Machine-learning estimates, not calculations

[estimated HSE06] rock-salt MgO, first-neighbour pair formed by the C-on-Mg substitution and a single Sc atom replacing Mg: fixed-charge binding energy (q = 0) = 1.08 eV